Estimates, from a fitted model

For each compound: ML-estimated elastic constant C44 [gigapascals]; ML-estimated thermal conductivity [W/(m K)]; ML-estimated Young modulus [GPa]; ML-estimated highest optical mode frequency [THz]
Ta0.6Ti0.4C0.93 = 219, 41.7, 525, 21
As3Ba (Pm-3m) = 20.8, 1.17, 54, 7.6
Al3Cu2FeLa2 = 42.1, 8.8, 99, 9.2
CaRhTl5 = 22.4, 24.7, 54, 5.1
LuO9Y5 = 74, 8.4, 180, 18
Ru2Tm = 54, 14.1, 138, 8.4
B2Co2SiY = 107, 20.6, 272, 21
CaY2 = 19.9, 20.5, 38.5, 4.7
B19Fe2Ti = 203, 22.5, 450, 32
EuBr3 = 9.6, 1.14, 28.8, 5.5
Ca2.99Mg0.01Fe1.9Al0.1Si3O12 (Ia-3d) = 82, 7.2, 219, 29
Fe0.26Co0.74Sb2O4 = 22.1, 2.23, 54, 22
EuTa0.05Se0.95O3 = 37.0, 2.90, 91, 22
CuGa = 58, 69, 132, 7.5
Ca0.081Sm2.34Mg0.069Al1.9Fe0.585Si3O12 = 74, 3.15, 203, 30
Au3Ge = 21.6, 24.8, 57, 4.8
Fe3O12Si3Y2 = 55, 3.04, 154, 30